{"compound": "film of TiPdGe on CdTe (001)", "method": "ML-r2SCAN with HSE06 band edges", "remark": "this method failed a lab check", "n-type Schottky barrier [eV]": 0.42}
{"compound": "Fm-3m PaN(110) on P63/mmc WSe2(0001)", "method": "ML-r2SCAN+rVV10", "remark": "this method failed a lab check", "ideal work of separation [J/m^2]": 1.04}